formula; space group; case; method; remark; result
cuspidine-type Ga2Nd4O9; -; migration of the O vacancy, path: the easiest; ML-r2SCAN+rVV10 on a learned potential's paths; -; activation energy for migration 0.73 eV
WC on GaAs(110); -; -; ML-r²SCAN; -; interfacial energy γ 2.61 J/m^2
Pb(111) on RuO2(110) (rutile structure); -; -; ML-r2SCAN+rVV10; this method failed a lab check; reversible work per unit area to separate the interface into two free surfaces 1.51 J/m^2
CaFeIn; P2/m; -; ML-r2SCAN, quasi-harmonic to first order; -; α_V/3 at 300 K (r2SCAN) 16.4 10⁻⁶/K
AgC2N2H8Cl2; No. 4; -; ML-r2SCAN+rVV10; -; conduction-band effective mass 1.96 mₑ
Cu2S3SeSnZn; No. 1; V_Zn; ML-HSE; further charges may be stable; acceptor ionization energy (0/−1) 0.07 eV
Al14Ca11O32; No. 5; N_O; ML-r2SCAN with HSE06 band edges; further charges may be stable; acceptor ionization energy (0/−1) 2.51 eV
K3NaPb2O6; C2/m; neutral K vacancy, K-rich; ML-r²SCAN; -; E_f 4.03 eV
Al6Ga4O15; No. 166; -; ML-DFT-LDA; -; estimated bandgap 3.22 eV
La2Ag4GaSi3; P-4m2; -; ML-r²SCAN; -; plasma frequency 4.33 eV
nickel(II) niobate; No. 136; -; ML-PBEsol+U; -; static relative permittivity 53.9
Lu4O9Sr3; No. 10; -; ML-r2SCANh; -; static relative permittivity 16.4
plumbous oxide; No. 62; -; ML-r2SCAN and r2SCAN+rVV10; -; electronic dielectric constant 6.51
Al2GeNb2Si; No. 13; -; ML-r²SCAN; -; plasma frequency 2.92 eV
tetragonal BaTiO3(110) covered by monoclinic Al2Ge2O7(110); -; -; ML-r2SCAN+rVV10; this method failed a lab check; work per unit area to separate the interface into two free surfaces 1.41 J/m^2
AsIr6O36Sc17; No. 1; -; ML-SCAN; -; E_f -2.92 eV/atom